According to ML-r²SCAN, LiVOsGe (F-43m) has an electronic part of the relative permittivity (εel) of 29.2.

At the ML-r²SCAN level, Tl2AgVTe4 (Fddd) shows a r2SCAN high-frequency relative permittivity of 11.4.

At the ML-HSE level, ferric antimonate (FeSbO4) (P2_1/c) shows an electronic part of the relative permittivity (εel) of 4.67.

At the ML-r²SCAN level, SnSi11C12 (Pm) shows a r2SCAN high-frequency relative permittivity of 6.71.

According to ML-r²SCAN, Sc2GeO5 (C2/c) has a r2SCAN high-frequency relative permittivity of 3.72.

According to ML-HSE, K2Ni3S4 (Fddd) has an electronic part of the relative permittivity (εel) of 5.33.

At the ML-r²SCAN and r²SCAN+rVV10 level, Mg2Hg6Sb2Se11 (Amm2) shows an electronic part of the relative permittivity (εel) of 8.9.

At the ML-r²SCAN level, CaAl2Se4 (Cccm) shows a r2SCAN high-frequency relative permittivity of 5.28.